Q: What does ML-DFT (r2SCAN) give for a film of crystalline LaPt on a-Al2O3, with 2 interfacial O atoms per nm² (remark: a learned potential made the glass)?
A: The unrelaxed work of separation is 2.82 J/m².

Task: estimate the ML-DFT (r2SCAN) result for a film of crystalline In on a-Al2O3, with 4.5 interfacial O atoms per nm² (remark: a learned potential made the glass).
Answer: unrelaxed work of separation 2.33 J/m²

Task: estimate the ML-DFT (r2SCAN) result for a film of Ba3Pd on a-ZrO2 (remark: a learned potential made the glass).
Answer: unrelaxed work of separation 2.62 J/m²

Task: estimate the ML-DFT (r2SCAN) result for a film of Mo3Ti on a-ZrO2 (remark: a learned potential made the glass).
Answer: unrelaxed work of separation 3.31 J/m²

Q: What does ML-DFT (r2SCAN) give for a film of WTa on a-ZrO2 (remark: a learned potential made the glass)?
A: The unrelaxed work of separation is 3.57 J/m².

Q: What does ML-DFT (r2SCAN) give for a film of BeBi on a-ZrO2 (remark: a learned potential made the glass)?
A: The unrelaxed work of separation is 1.60 J/m².

Task: estimate the ML-DFT (r2SCAN) result for a film of largely disordered Au3Ir on a-HfO2, with 7 interfacial O atoms per nm² (remark: a learned potential made the glass).
Answer: unrelaxed work of separation 2.61 J/m²

Q: What does ML-DFT (r2SCAN) give for BiRe on amorphous Al2O3 (remark: a learned potential made the glass)?
A: The unrelaxed work of separation is 0.15 J/m².

Task: estimate the ML-DFT (r2SCAN) result for a film of AlW on a-HfSiO4 (remark: a learned potential made the glass).
Answer: unrelaxed work of separation 1.17 J/m²

Task: estimate the ML-DFT (r2SCAN) result for a film of AuMg on a-ZrO2 (remark: a learned potential made the glass).
Answer: unrelaxed work of separation 1.97 J/m²

Q: What does ML-DFT (r2SCAN) give for a film of Nb3Ta on a-HfO2 (remark: a learned potential made the glass)?
A: The unrelaxed work of separation is 3.18 J/m².

Task: estimate the ML-DFT (r2SCAN) result for a film of crystalline HfTiN2 on a-ZrO2 (remark: a learned potential made the glass).
Answer: unrelaxed work of separation 2.58 J/m²

Task: estimate the ML-DFT (r2SCAN) result for a film of Tc on a-HfO2 (remark: a learned potential made the glass).
Answer: unrelaxed work of separation 2.63 J/m²

Q: What does ML-DFT (r2SCAN) give for a film of crystalline MoZr on a-ZrO2, with 4.5 interfacial O atoms per nm² (remark: a learned potential made the glass)?
A: The unrelaxed work of separation is 3.79 J/m².

Task: estimate the ML-DFT (r2SCAN) result for a film of IrSc on a-Al2O3 (remark: a learned potential made the glass).
Answer: unrelaxed work of separation 3.18 J/m²

Task: estimate the ML-DFT (r2SCAN) result for a film of largely disordered IrPb on a-HfO2 (remark: a learned potential made the glass).
Answer: unrelaxed work of separation 0.55 J/m²